At the ML-r2SCAN level, half-Heusler UPtSn shows an estimated E_gap of 0.19 eV.